These calculated values have been blurred a little, so none is exact

Crystal  Case  Theory  Remark  Result
monoclinic HfO2  nearest-neighbor pair of In substituting for Hf and Ba in place of one Hf atom  approximate HSE06  the host may rearrange around Ba_Hf–In_Hf(0); the host may rearrange around Ba_Hf–In_Hf(-1)  ε(0/-1) above the valence band maximum 0.89 eV
Hf0.5Zr0.5O2 in hafnia's polar orthorhombic form, with Hf and Zr in alternate (001) planes  Mg on Hf's site next to a vacancy of O  approximate HSE06  -  -2/-4 charge-state transition energy above the VBM 5.51 eV